Estimated by a model fitted to DFT

1. LaNbO4(22-1) grown on CdCl2(0001): ML-predicted r2SCAN+rVV10 work of separation 0.52 J/m²